Surrogate-model predictions for materials that may not exist

With ML-DFT-r2SCAN, we obtain for Li₂MgHgP₂ in #122 a θ_D (from mean phonon frequency) of 451 K.